Surrogate-model predictions (not calculations).

We ran ML-r2SCAN+rVV10 on amorphous Se24H76 (mass density 2.176 g cm⁻³) (remark: a learned potential made the glass) and found that its Young's modulus of elasticity is 68 GPa. When amorphous Mg39Zr29Ta23Si9 oxide is calculated with ML-r2SCAN+rVV10 (remark: a learned potential made the glass), the Young's modulus of elasticity is 118 GPa. We ran ML-r2SCAN+rVV10 on amorphous Si oxynitride with 63% N (remark: a learned potential made the glass) and found that its Young's modulus of elasticity is 194 GPa. When amorphous Ga49Hf37Zr14 oxide is calculated with ML-r2SCAN+rVV10 (remark: a learned potential made the glass), the Young's modulus of elasticity is 128 GPa. When amorphous Hf54Ta24La22 oxide is calculated with ML-r2SCAN+rVV10 (remark: a learned potential made the glass), the Young's modulus of elasticity is 116 GPa. When amorphous Ta43Ca30K27 oxide is calculated with ML-r2SCAN+rVV10 (remark: a learned potential made the glass), the Young's modulus of elasticity is 57 GPa. We ran ML-r2SCAN+rVV10 on amorphous (TiO2)0.54(P2O5)0.263(La2O3)0.197 (remark: a learned potential made the glass) and found that its Young's modulus of elasticity is 75 GPa. We ran ML-r2SCAN+rVV10 on amorphous Si0.64Y0.31Ca0.05O0.879N0.611 (remark: a learned potential made the glass) and found that its Young's modulus of elasticity is 124 GPa. When amorphous Sn7Ge3Se90 is calculated with ML-r2SCAN+rVV10 (remark: a learned potential made the glass), the Young's modulus of elasticity is 12.8 GPa. We ran ML-DFT (r2SCAN) on amorphous B40Zr25Cu30Mo5 (remark: a learned potential made the glass; the modulus is about 15% above a fully relaxed glass's) and found that its Young's modulus of elasticity is 161 GPa. When a-Na<sub>0.83</sub>Zn<sub>0.11</sub>Te<sub>0.06</sub>O<sub>0.645</sub> is calculated with ML-r2SCAN+rVV10 (remark: a learned potential made the glass), the Young's modulus of elasticity is 42.8 GPa. We ran ML-r2SCAN+rVV10 on amorphous (ZnO)0.639(Ga2O3)0.238(In2O3)0.122 (remark: a learned potential made the glass) and found that its Young's modulus of elasticity is 99 GPa. When amorphous Te14Ge15Se71 is calculated with ML-r2SCAN+rVV10 (remark: a learned potential made the glass), the Young's modulus of elasticity is 13.9 GPa. When amorphous Si71Zr17Ca12 oxide is calculated with ML-r2SCAN+rVV10 (remark: a learned potential made the glass), the Young's modulus of elasticity is 70 GPa. We ran ML-r2SCAN+rVV10 on amorphous Si0.65Al0.35O1.589N0.157 (remark: a learned potential made the glass) and found that its Young's modulus of elasticity is 97 GPa. We ran ML-DFT (r2SCAN) on amorphous Fe69P12Co19 (remark: a learned potential made the glass; the modulus is about 15% above a fully relaxed glass's) and found that its Young's modulus of elasticity is 151 GPa. We ran ML-r2SCAN+rVV10 on amorphous Al55Zr38Hf7 oxide (remark: a learned potential made the glass) and found that its Young's modulus of elasticity is 148 GPa. We ran ML-r2SCAN+rVV10 on amorphous (P2O5)0.399(MgO)0.601 (remark: a learned potential made the glass) and found that its Young's modulus of elasticity is 68 GPa. We ran ML-r2SCAN+rVV10 on amorphous As25Te50Se25 (at.%) (remark: a learned potential made the glass) and found that its Young's modulus of elasticity is 17.4 GPa. When Ta48Co38B14 glass is calculated with ML-DFT (r2SCAN) (remark: a learned potential made the glass; the modulus is about 15% above a fully relaxed glass's), the Young's modulus of elasticity is 180 GPa. When amorphous Ag12Ge7Te81 is calculated with ML-r2SCAN+rVV10 (remark: a learned potential made the glass), the Young's modulus of elasticity is 25.3 GPa. We ran ML-r2SCAN+rVV10 on amorphous Cr22Ti7S71 (remark: a learned potential made the glass) and found that its Young's modulus of elasticity is 32.7 GPa. We ran ML-r2SCAN+rVV10 on amorphous Si0.74Y0.26O0.877N0.662 (remark: a learned potential made the glass) and found that its Young's modulus of elasticity is 132 GPa. We ran ML-r2SCAN+rVV10 on amorphous Ge65Sn13Ga13W9 oxide (remark: a learned potential made the glass) and found that its Young's modulus of elasticity is 52.4 GPa.